Estimated by a model fitted to DFT

Crystal; Symmetry; System; Theory; Remark; Result
MgO; -; P_{Mg}-O_{Mg} associate; ML-HSE06; -; pairing energy for Fermi energy at the valence band edge (> 0 is attractive) -0.76 eV
c-In₂O₃; -; Y_{In}-As_{In} associate; surrogate HSE06; -; pairing energy for (As_{In}-Y_{In})²⁺ formed from As_{In}²⁺ + Y_{In}⁰ (> 0 is attractive) 0.21 eV
TiO₂; I4₁/amd; migration of the tantalum interstitial, anatase, charge state +5; ML-estimated r2SCAN; -; migration barrier 2.09 eV
4H-SiC; P6₃mc; Hᵢ-Ge_{C} associate; estimated HSE06; -; pairing energy for (Ge_{C}-Hᵢ)⁺ formed from Ge_{C}⁰ + Hᵢ⁺ (> 0 is attractive) 0.37 eV
ZnO; -; Feᵢ-Al_{Zn} associate; ML-predicted HSE06; shallow levels aren't counted; E(+/2+) - E_VBM 1.94 eV
Si; -; Coᵢ-C_{Si} associate; ML-HSE06; -; pairing energy for (C_{Si}-Coᵢ)⁰ formed from C_{Si}⁰ + Coᵢ⁰ (> 0 is attractive) 0.08 eV
HfZrO4; Pc; Na on Hf's site next to a vacancy of O, an ordered alloy; ML-estimated HSE06; shallow levels aren't counted; E(+/2+) - E_VBM 0.65 eV
2H-MoS2; P63/mmc; Ti on Mo's site next to interstitial F; estimated HSE06; shallow levels aren't counted; E_CBM - E(2−/−) 0.75 eV
HfO₂; Pca2₁; Zr_{Hf}-Hf_{O} associate; ML-HSE06; -; pairing energy for Fermi level at the host's own trapped hole's level (> 0 is attractive) 0.22 eV
ZnTe; -; Nb_{Zn}-Cl_{Te} associate; ML-HSE06; -; pairing energy for (Cl_{Te}-Nb_{Zn})⁰ formed from Cl_{Te}⁺ + Nb_{Zn}⁻ (> 0 is attractive) 0.95 eV
Ge; -; vanadium interstitial paired with a lithium interstitial; ML-predicted HSE06; shallow levels aren't counted; E(0/+) - E_VBM 0.61 eV
Ta; Im-3m; O migration by the vacancy mechanism, bcc, on Ta's site, paired with a vacancy of Ta; surrogate r2SCAN; -; migration barrier 1.05 eV
Y₃Al₅O₁₂; Ia3̄d; migration of the cobalt interstitial, garnet, charge state +1; surrogate r2SCAN; -; migration barrier 0.62 eV
Si2N2O; Cmc21; C on N's site next to S on N's site; estimated HSE06; -; pairing energy for Fermi energy at the conduction band edge (> 0 is attractive) -0.36 eV
α-Al2O3; R-3c; Ca on Al's site next to Ni on Al's site; estimated HSE06; shallow levels aren't counted; E(3−/2−) - E_VBM 7.13 eV
AlN; -; v_{N}-Br_{N} associate; ML-estimated HSE06; shallow levels aren't counted; E(+/2+) - E_VBM 3.55 eV
rutile GeO₂; P4₂/mnm; Nᵢ-Cl_{O} associate; estimated HSE06; -; pairing energy for (Cl_{O}-Nᵢ)⁴⁺ formed from Cl_{O}⁺ + Nᵢ³⁺ (> 0 is attractive) -1.03 eV
C; Fd3̄m; Mo_{C}-Cl_{C} associate; ML-predicted HSE06; -; pairing energy for (Cl_{C}-Mo_{C})³⁺ formed from Cl_{C}²⁺ + Mo_{C}⁺ (> 0 is attractive) 0.32 eV
beta-Ga₂O₃; C2/m; Hf_{Ga}-Hf_{Ga} associate; ML-predicted HSE06; -; pairing energy for Fermi energy at the conduction band edge (> 0 is attractive) -0.32 eV
InP; -; Cuᵢ-La_{In} associate; surrogate HSE06; -; pairing energy for (La_{In}-Cuᵢ)⁺ formed from La_{In}⁰ + Cuᵢ⁺ (> 0 is attractive) 0.12 eV
cubic BAs; -; v_{B}-F_{As} associate; ML-predicted HSE06; -; pairing energy for (F_{As}-v_{B})⁰ formed from F_{As}⁺ + v_{B}⁻ (> 0 is attractive) 3.2 eV
GaAs; -; S_{As}-Mo_{Ga} associate; ML-HSE06; shallow levels aren't counted; E(0/+) - E_VBM 0.72 eV
monoclinic ZrO₂; P2₁/c; Mg_{Zr}-C_{Zr} associate; ML-predicted HSE06; shallow levels aren't counted; E(0/+) - E_VBM 0.8 eV
alpha-quartz SiO₂; P3₂21; Liᵢ-Li_{Si} associate; surrogate HSE06; shallow levels aren't counted; E(0/+) - E_VBM 1.13 eV
CdTe; -; migration of the silicon interstitial, charge state +2; surrogate HSE06; -; migration barrier 0.83 eV
ZrSiO₄; I4₁/amd; Sr_{Si}-Mg_{Si} associate; ML-estimated HSE06; shallow levels aren't counted; E(3−/2−) - E_VBM 2.82 eV
GaP; -; phosphorus-vacancy-assisted migration of phosphorus-site oxygen, charge state +2; surrogate r2SCAN; -; migration barrier 2.79 eV
GaN; -; Cuᵢ-La_{Ga} associate; ML-predicted HSE06; -; pairing energy for neutral defects (> 0 is attractive) 0.33 eV
zircon-type HfSiO₄; -; Ga_{Si}-Cd_{Hf} associate; ML-HSE06; -; pairing energy for (Cd_{Hf}-Ga_{Si})³⁻ formed from Cd_{Hf}²⁻ + Ga_{Si}⁻ (> 0 is attractive) -0.73 eV
2H-WS2; P63/mmc; C on W's site next to Hf on W's site; ML-estimated HSE06; -; pairing energy for (C_{W}-Hf_{W})⁻ formed from C_{W}⁰ + Hf_{W}⁻ (> 0 is attractive) 0.87 eV
C-type Y₂O₃; -; Sr_{Y}-Cd_{Y} associate; ML-HSE06; shallow levels aren't counted; E(−/0) - E_VBM 1.16 eV
La₂O₃; P3̄m1; migration of the tantalum interstitial, hexagonal, charge state 0; ML-estimated r2SCAN; -; migration barrier 1.19 eV